Task: estimate the ML-r2SCAN result for Ga7Gd2Ge (space group P-4m2).
Answer: reflectance (450 nm) 63.4 %

Q: What does ML-r2SCAN give for Hf3Ag2OH12 (space group R-3m) (evaluated at temperature T = 300 K)?
A: The isochoric heat capacity is 2.30 MJ/(m³ K).